Ga4As3P (space group P-43m), vacant As site (Va_As), Δμ at the growth limit of lowest defect ΔH_f / ML-r2SCAN+rVV10 with HSE06 band edges (remark: further charges may be stable) / ΔH_f (E_F = E_VBM + E_g/2) 2.82 eV